Output of a DFT surrogate for real and hypothetical materials.

sodium(100) [Im-3m] deposited on titanium carbide (100) [Fm-3m] by ML-r2SCAN+rVV10 → contact potential -1.91 eV
CuAl(001) [C2/m] deposited on tetrapalladium sulfide (001) [P-42_1c] by ML-r2SCAN+rVV10 → contact potential -0.42 eV
Im-3m Na(100) on P21/m TaSe3(10-1) by ML-r2SCAN+rVV10 → contact potential -2.49 eV
MgAg(100) [Pm-3m] deposited on Co2AlSi2(11-20) [P-3m1] by ML-r2SCAN+rVV10 → contact potential -1.01 eV
P63/mmc Hf(10-11) on Pm-3m Ti3InN(100) by ML-r2SCAN+rVV10 → contact potential 0.35 eV
titanium monosilicide (001) [Pnma] deposited on Ru5Si3(110) [Pbam] by ML-r2SCAN+rVV10 → contact potential -0.75 eV
Fd-3m SrPd2(111) on Im-3m Ta(110) by ML-r2SCAN+rVV10 → contact potential -1.98 eV
titanium monosilicide (110) [Pnma] deposited on titanium trialuminide (101) [I4/mmm] by ML-r2SCAN+rVV10 → contact potential -0.31 eV
holmium monotelluride (100) [Fm-3m] deposited on titanium nitride (100) [Fm-3m], coincidence cell 2 by ML-r2SCAN+rVV10 → contact potential 0.53 eV
Fm-3m Ir(111) on P6/mmm ThIr5(0001) by ML-r2SCAN+rVV10 → contact potential 0.24 eV
I4/mcm Fe2B(101) on Pm-3m YbIn(100), fit 2 by ML-r2SCAN+rVV10 → contact potential 0.78 eV
MgPd(110) [Pm-3m] deposited on Nb3Te(111) [Pm-3n] by ML-r2SCAN+rVV10 → contact potential 0.56 eV